Estimates for ideal, clean interfaces

film of hexagonal Zr$_{5}$Si$_{3}$(10$\bar{1}$0) on orthorhombic Co$_{2}$Si(100) by ML-estimated r2SCAN+rVV10 → work of separation 5.06 J m⁻²